# Surrogate-model predictions for possibly hypothetical materials (not calculations)

With ML-r²SCANh, we obtain for monoclinic LaGd4SiBiO11 (P2_1, no. 4) a static dielectric constant of 20.1.
Calculations on InGaSb2(100) [zincblende (110)] deposited on InOF(100) with ML-r²SCAN+rVV10 (remark: this method failed a lab check) yield a work of separation of 0.99 J/m².
Calculations on a LaC2/Si(110) Schottky junction with ML-r²SCAN with HSE06 band edges (remark: this method failed a lab check) yield an electron barrier of 0.45 eV.
With ML-r²SCAN, we obtain for a neutral Ni vacancy in Ni2Ge (Pnma) (Ni-rich) a formation energy of 0.47 eV.
Calculations on the AlAs/Ga0.1875Al0.8125P interface on a (001) InP substrate with ML-HSE06 with spin–orbit coupling (remark: this method failed a lab check) yield an electron barrier from the first layer into the second of -0.30 eV.
With ML-r²SCAN, we obtain for a ScNi2/SiGe(100) Schottky junction an interface energy of -0.11 J/m².
Calculations on a (100) slab of orthorhombic Li3PS4 (Pnma, no. 62) (from the bulk band edges) with ML-HSE yield an ionization energy of 6.51 eV.
Calculations on Rh2P(111) deposited on HfTe2(0001) with ML-r²SCAN+rVV10 (remark: this method failed a lab check) yield a work of separation of 1.03 J/m².